Rb3WF7 in P4/mbm, #127 by ML-r²SCAN+U -> hole mass 24.9 m_e
ordered LiGa0.5In0.5S2 in I-4, #82 by ML-r2SCAN -> hole mass 1.15 m_e
N34H20BaO8 in P-1, #2 by ML-r²SCAN+rVV10 -> hole mass 19.9 m_e
AgNSe in Pnma, #62 by ML-HSE06 with spin-orbit coupling where it matters, averaged at 300 K, over all directions -> mean hole mass in HSE06 0.50 mₑ
C11H19NO4 in P1, #1 by ML-r²SCAN+rVV10 -> hole mass 10.3 m_e
LiMnPO4 in Pc by ML-r²SCAN+U -> hole mass 12.9 m_e
HfZrSn2O6 in Pc by ML-r²SCAN+rVV10 -> hole mass 1.12 m_e
La5Y3O12 in I212121, #24 by ML-r2SCAN -> hole mass 4.7 m_e
Ni3As4O12 in R-3 by ML-r²SCAN+U -> hole mass 8.1 m_e
Hf4Th2Te3N6 in P-1, #2 by ML-r2SCAN -> hole mass 0.50 m_e
RbTl2CrF6 in Fm-3m, #225 by ML-r²SCAN+U -> hole mass 14.0 m_e
Sr2ZnTe3Se6 in Pnma, #62 by ML-r²SCAN+rVV10 -> hole mass 1.05 m_e
Ag2GeCdTe4 in Fmm2, #42 by ML-r²SCAN+rVV10 -> hole mass 0.43 m_e
C10H8Cl2I2As2Sn in C2/c by ML-r²SCAN+rVV10 -> hole mass 2.88 m_e
C9H16N2O3 in P-1, #2 by ML-r²SCAN+rVV10, averaged at 300 K -> mean hole mass 10.2 mₑ
SrGdCuGaO5 in Cc, #9 by ML-r2SCAN -> hole mass 0.70 m_e
Zn3Ge2Te3S2 in P-1, #2 by ML-r²SCAN+rVV10 -> hole mass 0.42 m_e
RbTlSiSe2S in C2/m by ML-r²SCAN+rVV10 -> hole mass 1.11 m_e
Zn3BN3 in P213, #198 by ML-r2SCAN -> hole mass 2.18 m_e
Rb2TlScF6 in Fm-3m, #225 by ML-r2SCAN -> hole mass 1.33 m_e
MgSe in R3m, #160 by ML-r²SCAN+rVV10 -> hole mass 1.55 m_e
C16H10AuN6TlS6 in P21/c, #14 by ML-r²SCAN+rVV10 -> hole mass 6.0 m_e
Rb2PdBr7 in I4/mmm, #139 by ML-r²SCAN+rVV10 -> hole mass 0.94 m_e
RbTlCuF6 in P-31c, #163 by ML-r2SCAN -> hole mass 39 m_e
Ba2MnSnS4 in I-4, #82 by ML-r2SCAN -> hole mass 1.75 m_e
Ta2O5 in P2/m by ML-r2SCAN -> hole mass 2.72 m_e
Be5Tl2C2N4O4 in Ima2, #46 by ML-r2SCAN -> hole mass 1.28 m_e
C12H10CdN3O5 in C2, #5 by ML-r²SCAN+rVV10 -> hole mass 12.1 m_e
Tl(NO3)2 in P1, #1 by ML-r2SCAN -> hole mass 7.6 m_e
AgMn2AsO6 in R3 by ML-r²SCAN+U -> hole mass 2.61 m_e
Ba2Ca2Bi3 in C2/m, #12 by ML-r²SCAN+rVV10 -> hole mass 1.11 m_e
AlGe4H18C6N2O8 in P21/c, #14 by ML-r²SCAN+rVV10 -> hole mass 11.0 m_e